Learned estimates of DFT results (not first-principles results)

amorphous Ge63W22Sn15 oxide
functional: ML-r2SCAN with HSE06's shift
remark: a learned potential made the glass; this method failed a lab check
predicted Tauc gap: 4.32 eV

amorphous SiO2/HfO2 with an oxide layer of 75% Te and 25% Be
functional: ML-r2SCAN
remark: a learned potential made the glass; this method failed a lab check; the HfO2 is largely crystalline
threshold shift: -0.705 V

tetragonal LaBi2O4F in P4/mmm, (102) surface plane, from the bulk band edges
functional: ML-HSE06
ionization energy: 5.94 eV

triclinic Cs2U(SO4)2 in P-1
functional: ML-r2SCAN
hole mass: 25.3 m_e

film of OsB2 on GaN(0001)
functional: ML-r2SCAN with HSE06 band edges
remark: this method failed a lab check
electron barrier: 0.97 eV

Sc4Fe4NiRuW2 in P3m1
functional: ML-r2SCAN
bulk modulus: 143 GPa

C17H19ClO in P-1
functional: ML-r2SCAN+rVV10
hole mass: 10.5 m_e

monoclinic BaRa3Ca4O8 in C2
functional: ML-r2SCAN
energy of formation: -2.80 eV/atom

tetragonal YFe2Si2 in I4/mmm, (103) surface plane
functional: ML-r2SCAN
work function: 3.97 eV

trigonal Ge3N4 in P31c, C_N center
functional: ML-HSE06
remark: further charges may be stable
transition level above valence band (0/-1): 2.19 eV

tetragonal Cd3MgTe4 in I-42m, Te_Cd center, defect formation energy minimized over growth conditions
functional: ML-r2SCAN+rVV10 with HSE06 band edges
remark: further charges may be stable
formation energy with Fermi level in mid gap: 1.61 eV

Sr6Cu2Te3Au2O6 in P21/c
functional: ML-r2SCAN
electronic permittivity by r2SCAN: 6.86

hexagonal Sc4C2PS in P-6m2
functional: ML-r2SCAN
remark: without LO-TO splitting
top optical phonon: 575 cm-1

cubic Sr4Al6O13 in I-43m
functional: ML-HSE06
energy of formation: -3.12 eV/atom

monoclinic CaMg3Zn4O8 in P21/c
functional: ML-r2SCAN
remark: without LO-TO splitting
top optical phonon: 617 cm-1

cubic Pd in Fm-3m, silicon dissolved at low concentration
functional: ML-r2SCAN
heat of solution from its element: -1.83 eV